Predictions of a model fitted to DFT for possibly hypothetical materials (not first-principles results).

amorphous Ge45Si22Se33 was studied in ML-r²SCAN+rVV10 (remark: a learned potential made the glass), where its mass per unit volume equals 4.35 g/cm^3.
amorphous Ta63Sr37 oxide was studied in ML-r²SCAN+rVV10 (remark: a learned potential made the glass), where its mass per unit volume equals 6.75 g/cm^3.
Within ML-r²SCAN+rVV10, a-Te-Ge-Se-As (34 at.% Ge, 17 at.% Se and 10 at.% As, balance Te) (remark: a learned potential made the glass) is found to have a mass per unit volume of 5.09 g/cm^3.
Within ML-r²SCAN+rVV10, amorphous hafnium aluminum zirconium oxide (Hf0.64Al0.27Zr0.09O1.865) (remark: a learned potential made the glass) is found to have a mass per unit volume of 7.82 g/cm^3.
Within ML-r²SCAN+rVV10, a-SiYAlON (26.4 at.% Si, 7.8 at.% Y, 4.7 at.% Al, 40.3 at.% O and 20.8 at.% N) (remark: a learned potential made the glass) is found to have a mass per unit volume of 3.32 g/cm^3.
amorphous Zn84In9Ga7 oxide was studied in ML-r²SCAN+rVV10 (remark: a learned potential made the glass), where its mass per unit volume equals 5.66 g/cm^3.
Within ML-r²SCAN+rVV10, a-Zr-Ta-La-O (cation ratio Zr:Ta:La = 83:10:7) (remark: a learned potential made the glass) is found to have a mass per unit volume of 5.90 g/cm^3.
Within ML-r²SCAN+rVV10, a-Zr-P-Ta-O (cation ratio Zr:P:Ta = 77:14:9) (remark: a learned potential made the glass) is found to have a mass per unit volume of 5.28 g/cm^3.
Within ML-r²SCAN+rVV10, amorphous La60Al40 oxynitride with 67% N (remark: a learned potential made the glass) is found to have a mass per unit volume of 5.39 g/cm^3.
amorphous tantalum barium hafnium oxide (Ta0.44Ba0.35Hf0.21O1.87) was studied in ML-r²SCAN+rVV10 (remark: a learned potential made the glass), where its mass per unit volume equals 7.15 g/cm^3.
a-Te-Bi-In (42 at.% Bi and 4 at.% In, balance Te) was studied in ML-r²SCAN+rVV10 (remark: a learned potential made the glass), where its mass per unit volume equals 6.75 g/cm^3.
amorphous Ti51Al29Hf15Fe5 oxide was studied in ML-r²SCAN+rVV10 (remark: a learned potential made the glass), where its mass per unit volume equals 4.81 g/cm^3.
Within ML-DFT-r2SCAN, amorphous Co-B-Hf alloy (23 at.% B and 10 at.% Hf, balance Co) (remark: a learned potential made the glass) is found to have a mass per unit volume of 9.50 g/cm^3.
amorphous Si83Co17 oxynitride with 62% N was studied in ML-r²SCAN+rVV10 (remark: a learned potential made the glass), where its mass per unit volume equals 3.16 g/cm^3.
Within ML-r²SCAN+rVV10, a-ScAlON (29.5 at.% Sc, 12.7 at.% Al, 46.8 at.% O and 11 at.% N) (remark: a learned potential made the glass) is found to have a mass per unit volume of 3.63 g/cm^3.
a-W-Sn-Mg-O (cation ratio W:Sn:Mg = 81:12:7) was studied in ML-r²SCAN+rVV10 (remark: a learned potential made the glass), where its mass per unit volume equals 5.49 g/cm^3.
Within ML-DFT-r2SCAN, amorphous Fe-Co-Si alloy (24 at.% Co and 8 at.% Si, balance Fe) (remark: a learned potential made the glass) is found to have a mass per unit volume of 7.66 g/cm^3.
a-Se-Sb-Te-Ag (22 at.% Sb, 17 at.% Te and 3 at.% Ag, balance Se) was studied in ML-r²SCAN+rVV10 (remark: a learned potential made the glass), where its mass per unit volume equals 5.30 g/cm^3.
a-Zr-La-O (cation ratio Zr:La = 82:18) was studied in ML-r²SCAN+rVV10 (remark: a learned potential made the glass), where its mass per unit volume equals 5.66 g/cm^3.
a-MgWLuON (17.3 at.% Mg, 15.3 at.% W, 7.6 at.% Lu, 30.5 at.% O and 29.3 at.% N) was studied in ML-r²SCAN+rVV10 (remark: a learned potential made the glass), where its mass per unit volume equals 6.77 g/cm^3.
a-SiZrON (30.2 at.% Si, 4.9 at.% Zr, 54.5 at.% O and 10.4 at.% N) was studied in ML-r²SCAN+rVV10 (remark: a learned potential made the glass), where its mass per unit volume equals 2.76 g/cm^3.
Within ML-r²SCAN+rVV10, amorphous Sr59Si23Mg18 oxynitride with 36% N (remark: a learned potential made the glass) is found to have a mass per unit volume of 4.01 g/cm^3.
Within ML-r²SCAN+rVV10, amorphous calcium silicon oxide (Ca0.55Si0.45O1.45) (remark: a learned potential made the glass) is found to have a mass per unit volume of 2.85 g/cm^3.
Within ML-r²SCAN+rVV10, a-S-Te-P-In (32 at.% Te, 20 at.% P and 5 at.% In, balance S) (remark: a learned potential made the glass) is found to have a mass per unit volume of 3.82 g/cm^3.
Within ML-r²SCAN+rVV10, amorphous titanium aluminum zirconium oxide (Ti0.4Al0.39Zr0.21O1.805) (remark: a learned potential made the glass) is found to have a mass per unit volume of 4.06 g/cm^3.
a-SiAlON (27.9 at.% Si, 11.4 at.% Al, 36.4 at.% O and 24.3 at.% N) was studied in ML-r²SCAN+rVV10 (remark: a learned potential made the glass), where its mass per unit volume equals 2.81 g/cm^3.
Within ML-DFT-r2SCAN, amorphous Fe-B-Ga-Mo alloy (17 at.% B, 14 at.% Ga and 6 at.% Mo, balance Fe) (remark: a learned potential made the glass) is found to have a mass per unit volume of 7.64 g/cm^3.
a-Zn-Ge-In-O (cation ratio Zn:Ge:In = 76:19:5) was studied in ML-r²SCAN+rVV10 (remark: a learned potential made the glass), where its mass per unit volume equals 5.37 g/cm^3.
Within ML-r²SCAN+rVV10, a-(Te0.69Ge0.31)O2 (remark: a learned potential made the glass) is found to have a mass per unit volume of 5.21 g/cm^3.
Within ML-DFT-r2SCAN, a-Ni-P-Te (20 at.% P and 3 at.% Te, balance Ni) (remark: a learned potential made the glass) is found to have a mass per unit volume of 8.16 g/cm^3.
amorphous Si69Y28Mg3 oxynitride with 72% N was studied in ML-r²SCAN+rVV10 (remark: a learned potential made the glass), where its mass per unit volume equals 3.70 g/cm^3.
Within ML-r²SCAN+rVV10, a-Ge-S-Si (29 at.% S and 19 at.% Si, balance Ge) (remark: a learned potential made the glass) is found to have a mass per unit volume of 3.76 g/cm^3.